Estimated by a model fitted to DFT

Crystal  Symmetry  Case  Functional  Result
m-zirconia  -  defect pair of sodium on the zirconium site and barium on the zirconium site  estimated hybrid DFT (HSE06)  Eb (positive = bound) for Ba_Zr (q = 0) + Na_Zr (q = +1) → (Ba_Zr–Na_Zr) (q = +1) 1.78 eV
ceria (CeO2)  -  defect pair of a sodium interstitial defect and a beryllium interstitial defect  estimated hybrid DFT (HSE06)  Eb (positive = bound) for Be_i (q = 0) + Na_i (q = +1) → (Be_i–Na_i) (q = +1) 0.31 eV
h-boron nitride  No. 194  defect pair of iodine on the nitrogen site and arsenic on the boron site  estimated hybrid DFT (HSE06)  Eb (positive = bound) for Fermi energy at the valence band edge -2.66 eV
wurtzite gallium nitride  -  defect pair of molybdenum on the gallium site and lithium on the gallium site  surrogate hybrid DFT (HSE06)  Eb (positive = bound) for Li_Ga (q = -2) + Mo_Ga (q = +2) → (Li_Ga–Mo_Ga) (q = 0) 2.09 eV
cubic indium oxide  -  defect pair of the indium self-interstitial and zirconium on the indium site  ML-predicted hybrid DFT (HSE06)  Eb (positive = bound) for neutral defects -0.14 eV
4H-silicon carbide  -  defect pair of nitrogen on the carbon site and magnesium on the carbon site  surrogate hybrid DFT (HSE06)  Eb (positive = bound) for Mg_C (q = -1) + N_C (q = +1) → (Mg_C–N_C) (q = 0) 0.99 eV
monoclinic hafnium oxide  -  defect pair of molybdenum on the hafnium site and fluorine on the oxygen site  ML-predicted hybrid DFT (HSE06)  Eb (positive = bound) for F_O (q = +1) + Mo_Hf (q = 0) → (F_O–Mo_Hf) (q = +1) -0.01 eV
w-aluminum nitride  -  defect pair of a potassium interstitial defect and calcium on the aluminum site  ML-predicted hybrid DFT (HSE06)  Eb (positive = bound) for neutral defects 5.36 eV
α-quartz germanium dioxide  No. 152  defect pair of potassium on the germanium site and a germanium-on-oxygen antisite  ML-predicted hybrid DFT (HSE06)  Eb (positive = bound) for Ge_O (q = +2) + K_Ge (q = -1) → (Ge_O–K_Ge) (q = +1) 7.09 eV
rock-salt magnesium oxide  -  defect pair of yttrium on the magnesium site and silver on the magnesium site  ML-predicted hybrid DFT (HSE06)  Eb (positive = bound) for neutral defects 4.67 eV
alpha-Al2O3  R-3c  Li on Al's site next to N on O's site  ML-predicted hybrid DFT (HSE06)  Eb (positive = bound) for neutral defects 2.42 eV
monoclinic InGaZnO4 (IGZO)  No. 10  defect pair of tantalum on the zinc site and sodium on the indium site, an ordered alloy  estimated hybrid DFT (HSE06)  Eb (positive = bound) for Fermi energy at the valence band edge 0.43 eV
2H-tungsten diselenide  -  defect pair of a chromium interstitial defect and silicon on the tungsten site  surrogate hybrid DFT (HSE06)  Eb (positive = bound) for Fermi energy at mid-gap 2.14 eV
α-quartz silica  No. 154  defect pair of hafnium on the silicon site and boron on the silicon site  surrogate hybrid DFT (HSE06)  Eb (positive = bound) for B_Si (q = -1) + Hf_Si (q = 0) → (B_Si–Hf_Si) (q = -1) 0.31 eV
β-Ga2O3  C2/m  La on Ga's site next to Ti on Ga's site  surrogate hybrid DFT (HSE06)  Eb (positive = bound) for La_Ga (q = +1) + Ti_Ga (q = +1) → (La_Ga–Ti_Ga) (q = +2) -0.04 eV
silicon-I  -  defect pair of a potassium interstitial defect and a substitutional aluminum impurity  estimated hybrid DFT (HSE06)  Eb (positive = bound) for Al_Si (q = -1) + K_i (q = +1) → (Al_Si–K_i) (q = 0) 0.58 eV
wurtzite zinc oxide  -  defect pair of a cobalt interstitial defect and copper on the zinc site  ML-hybrid DFT (HSE06)  Eb (positive = bound) for Fermi energy at the valence band edge 0.23 eV
alpha-tin monoxide  -  defect pair of an oxygen vacancy defect and lutetium on the tin site  ML-predicted hybrid DFT (HSE06)  Eb (positive = bound) for Lu_Sn (q = -1) + Vac_O (q = +2) → (Lu_Sn–Vac_O) (q = +1) 0.55 eV
HfZrO4  Pc  Ag on Zr's site next to Si on Hf's site, an ordered alloy  ML-hybrid DFT (HSE06)  Eb (positive = bound) for Fermi level at the host's own trapped hole's level 0.64 eV
2H-MoS2  P63/mmc  Cl on S's site next to Na on Mo's site  ML-predicted hybrid DFT (HSE06)  Eb (positive = bound) for Cl_S (q = +1) + Na_Mo (q = -3) → (Cl_S–Na_Mo) (q = -2) 2.01 eV
sinoite (disilicon dinitride oxide)  -  defect pair of a chromium interstitial defect and fluorine on the oxygen site  ML-hybrid DFT (HSE06)  Eb (positive = bound) for F_O (q = -1) + Cr_i (q = -1) → (F_O–Cr_i) (q = -2) 0.37 eV
zinc-blende gallium arsenide  -  defect pair of titanium on the gallium site and titanium on the gallium site  surrogate hybrid DFT (HSE06)  Eb (positive = bound) for Fermi energy at mid-gap 0.17 eV
anatase titanium dioxide  -  defect pair of tin on the titanium site and carbon on the oxygen site  estimated hybrid DFT (HSE06)  Eb (positive = bound) for Fermi level at the host's own trapped hole's level 0.11 eV
zinc-blende AlAs  F-43m  Li on Al's site next to interstitial Mn  estimated hybrid DFT (HSE06)  Eb (positive = bound) for Li_Al (q = -1) + Mn_i (q = +2) → (Li_Al–Mn_i) (q = +1) 1.64 eV
cubic yttrium oxide  -  defect pair of a hydrogen interstitial defect and a cobalt interstitial defect  surrogate hybrid DFT (HSE06)  Eb (positive = bound) for Co_i (q = +2) + H_i (q = +1) → (Co_i–H_i) (q = +3) -0.51 eV
germanium-I  -  defect pair of a substitutional indium impurity and a substitutional chromium impurity  ML-hybrid DFT (HSE06)  Eb (positive = bound) for Fermi energy at the valence band edge 0.2 eV
bromellite (beryllium oxide)  -  defect pair of an oxygen vacancy defect and antimony on the beryllium site  ML-predicted hybrid DFT (HSE06)  Eb (positive = bound) for Sb_Be (q = -1) + Vac_O (q = 0) → (Sb_Be–Vac_O) (q = -1) 3.78 eV
fluorite calcium fluoride  -  defect pair of the fluorine self-interstitial and beryllium on the calcium site  surrogate hybrid DFT (HSE06)  Eb (positive = bound) for Fermi energy at mid-gap 0.56 eV
zinc-blende ZnS  -  defect pair of gallium on the zinc site and calcium on the zinc site  surrogate hybrid DFT (HSE06)  Eb (positive = bound) for Ca_Zn (q = 0) + Ga_Zn (q = +1) → (Ca_Zn–Ga_Zn) (q = +1) 0.12 eV
zinc-blende SiGe  No. 216  defect pair of palladium on the silicon site and carbon on the silicon site, an ordered alloy  ML-hybrid DFT (HSE06)  Eb (positive = bound) for Fermi energy at the conduction band edge 0.15 eV
rutile tin dioxide  -  defect pair of a tin vacancy defect and magnesium on the tin site  ML-predicted hybrid DFT (HSE06)  Eb (positive = bound) for Mg_Sn (q = -2) + Vac_Sn (q = -1) → (Mg_Sn–Vac_Sn) (q = -3) 0.13 eV
hexagonal lanthanum oxide  No. 164  defect pair of the oxygen self-interstitial and a beryllium interstitial defect  surrogate hybrid DFT (HSE06)  Eb (positive = bound) for Fermi energy at the conduction band edge 0.49 eV